Rough figures, taken from calculations and perturbed at random

formula & space group & case & method & result \\
\hline
zinc-blende GaAs & - & As on Ga's site next to Si on Ga's site & approximate HSE06 & defect-pair binding energy for As_Ga(0) + Si_Ga(+1) → As_Ga–Si_Ga(+1) 0.08 eV \\
wurtzite ZnO & P63mc & Ag on Zn's site next to a vacancy of Zn & approximate HSE06 & binding energy (positive if they attract) (Ag_Zn(0) + v_Zn(0) → Ag_Zn–v_Zn(0)) 0.8 eV \\